Estimates, from a fitted model

# ML-estimated melting point [K]; ML-estimated thermal conductivity [W/m·K]
IrBr4 (space group I41/amd) | 525 1.38
In9Pt8Sm26 | 1420 5.2
Ir2B (space group I4/mcm) | 1882 22.2
CaO8Re2 | 948 2.47
O3PrY | 2425 2.38
Cl2Li2O8Si | 608 2.02
F6Li3Nd | 1078 2.20
Cl4S | 254 1.33
SnAl6 | 799 91
Ca7Ge3 | 1522 1.34
Bi4Cd4O15Sb2 | 1336 1.33
F6Na3Tb | 1180 2.34
Ge2Ir | 1406 18.0
Ag3S3Sm | 1275 0.50
FeSc2Se4 | 1604 2.55
Cd(SbO2)2 | 1027 1.82
Cr5Tb | 1690 11.8
TiAl5 | 1373 26.1
Fe2Li | 1099 23.0
CeCoS3 | 1474 2.23
Ag3IO | 925 0.444
Cd3SbSe11 | 796 0.56
S2Ti9 | 1758 3.15
In4Pt15 | 1714 22.3